Calculated results with some random noise added

approximate HSE06 predicts that the Si_Hf-Y_Hf pair in HfO2 (Pca21) (remark: the host may rearrange around Si_Hf–Y_Hf(+2); the host may rearrange around Y_Hf(+1)) has a binding energy (positive if they attract) (Si_Hf(+1) + Y_Hf(+1) → Si_Hf–Y_Hf(+2)) of 0.96 eV.